Estimated by a model fitted to DFT

{"formula": "P63/mmc Ti2GaN(10-11) on P6/mmm MgB2(10-11)", "xc": "estimated r2SCAN+rVV10", "work of separation W_sep [J/m^2]": 2.85}